# Surrogate-model predictions for known or invented materials (not first-principles results)

compound & symmetry & system & method & remark & result \\
\hline
Rh$_{6}$Al$_{3}$P$_{2}$Bi$_{2}$ & P$\bar{6}$2m & - & ML-DFT (r2SCAN) & - & plasma frequency 3.71 eV \\
Sc(0001)/Ta$_{2}$O$_{5}$(111) interface & - & - & ML-r²SCAN+rVV10 with HSE06 band edges & - & n-type Schottky barrier 0.52 eV \\
amorphous Si62Al38 oxynitride with 20% N & - & - & ML-DFT (r2SCAN) & a learned potential made the glass & predicted band gap including tail states 3.82 eV \\
Zr$_{4}$Ti$_{5}$FeCuPd & P$\bar{6}$2m & - & ML-DFT (r2SCAN) & - & plasma frequency 2.31 eV \\
LaAgSe$_{2}$ & P2$_{1}$/c & (11$\bar{3}$)-oriented surface & ML-DFT (r2SCAN) & - & valence band maximum below the vacuum level 5.18 eV \\
trigonal CaMg$_{2}$As$_{2}$(0001)/cubic Ge(110), coincidence cell 2 & - & - & ML-r²SCAN+rVV10 with HSE06 band edges & - & valence band lineup (CaMg$_{2}$As$_{2}$ measured from Ge) -0.68 eV \\
Y$_{5}$InGe$_{2}$ & I4/mcm & (101)-oriented surface & ML-DFT (r2SCAN) & - & work function φ 3.17 eV \\
Na3NdBr6 & Pnma & - & ML-r²SCAN and r²SCAN+rVV10 & - & high-frequency dielectric constant ε$_{∞}$ 3.13 \\
non-crystalline Si$_{0.09}$B$_{0.84}$H$_{0.07}$ (density 1.985 g/cm³) & - & - & ML-r²SCAN+rVV10 & a learned potential made the glass & Young's modulus (Y) 192 GPa \\
CsNaCaCl$_{3}$Br & Pnma & - & ML-DFT (r2SCAN) & - & static relative permittivity 6.8 \\
non-crystalline Ta$_{2}$O$_{5}$-Y$_{2}$O$_{3}$-ZrO$_{2}$ (molar ratio 55.2:17.2:27.6) & - & - & ML-r²SCAN+rVV10 & a learned potential made the glass & Young's modulus (Y) 103 GPa \\
Os$_{3}$Pt/a-HfO$_{2}$ interface, with 2 interfacial O atoms per nm² & - & - & ML-DFT (r2SCAN) & a learned potential made the glass; this method failed a lab check & effective work function 4.88 eV \\
orthorhombic PtO$_{2}$(010)/cubic C(111), coincidence cell 3 & - & - & ML-r²SCAN+rVV10 with HSE06 band edges & - & valence band lineup (PtO$_{2}$ measured from C) 0.52 eV \\
Ta$_{3}$Pd$_{11}$Pt$_{22}$Rh$_{4}$ & I$\bar{4}$m2 & - & ML-DFT (r2SCAN) & - & ΔH$_{f}$ -0.28 eV per atom \\
CuZnO$_{2}$ & R$\bar{3}$m & Cu diffusing interstitially, ion charge: 1, path: the easiest & ML-HSE06 on a learned potential's paths & - & diffusion energy barrier 0.25 eV \\
AuAl$_{2}$(111)/PtS$_{2}$ monolayer junction & - & - & ML-r²SCAN+rVV10 & - & unrelaxed work of separation W$_{sep}$ 1.14 J/m^2 \\
LiZnAs & P4/nmm & at T = 300 K & ML-DFT (r2SCAN) & - & lattice thermal conductivity κ$_{pure}$ of isotopically pure material 3.5 W/m·K \\
HfSnO$_{4}$ & Pmn2$_{1}$ & $\mathrm{Li_{Hf}}$ center & ML-DD-RSH-CAM & further charges may be stable & (-/0) level relative to the valence band maximum 1.95 eV \\
CaCu$_{4}$Mn$_{2}$O$_{8}$ & I4/mmm & - & ML-hybrid DFT (HSE06) & - & high-frequency dielectric constant ε$_{∞}$ 5.26 \\
a-Ta$_{72}$Ti$_{28}$ & - & - & ML-DFT (r2SCAN) & a learned potential made the glass & density 13.25 g/cc \\
Y$_{2}$Au$_{6}$Al & P$\bar{3}$m1 & vacancy-mediated Al self-diffusion, path: the easiest & ML-r²SCAN on a learned potential's paths & - & diffusion energy barrier 1.40 eV \\
Pt(001)/SrF$_{2}$(110) interface & - & - & ML-r²SCAN+rVV10 with HSE06 band edges & - & n-type Schottky barrier 4.99 eV \\
Sr$_{2}$PaSb$_{3}$ & Fddd & (011)-oriented surface & ML-r²SCAN+rVV10 & - & valence band maximum below the vacuum level 3.81 eV \\
CdGaAsS & Pca2$_{1}$ & - & ML-DFT (r2SCAN) & - & shear modulus of elasticity 29.2 GPa \\